Output of a DFT surrogate for possibly hypothetical materials

crystal & symmetry & functional & result \\
\hline
Ca3Y2Ge5 & Cmcm & ML-r2SCAN meta-GGA & mean linear thermal expansion at 300 K 14.2 ppm/K \\
La2ZnNiO6 & C2/m & ML-HSE06 hybrid DFT & electronic permittivity 6.48 \\